# Output of a DFT surrogate for possibly hypothetical materials

Within ML-r2SCAN, B4Er3Pd11 [P6/mmm] (remark: 4f levels left out) is found to have an estimated band gap of 0.00 eV.